## amorphous In0.54Sn0.27Zn0.16Ca0.03O1.54
ML-r2SCAN+rVV10 results
remark: a learned potential made the glass
avg. bond length: 2.120 Å

## amorphous Al0.54Y0.38Hf0.08O1.54
ML-r2SCAN+rVV10 results
remark: a learned potential made the glass
avg. bond length: 2.063 Å